| crystal | space group | system | method | valence band maximum below the vacuum level [eV] |
|---|---|---|---|---|
| (0001) trigonal HgMg6O7 surface | No. 164 | - | ML-r2SCAN+U | 5.08 |
| (111) triclinic ordered Mg0.5Zn0.5In2GeN4 surface | No. 2 | - | ML-r2SCAN meta-GGA | 5.03 |
| PdSi3C4 | P-4m2 | (114) surface | ML-r2SCAN meta-GGA | 5.27 |
| (011) orthorhombic KAgCd2As2Se6 surface | No. 23 | - | ML-r2SCAN meta-GGA | 4.99 |
| (102) tetragonal Mg30ZnNiO32 surface | No. 123 | - | ML-r2SCAN meta-GGA | 4.52 |
| (11-1) monoclinic GeRuTe surface | No. 14 | - | ML-r2SCAN+rVV10 | 4.84 |
| (111) alpha-magnesium arsenide surface | - | - | ML-r2SCAN meta-GGA | 4.45 |
| K2MgCl4 | Imma | (101) surface | ML-r2SCAN meta-GGA | 6.48 |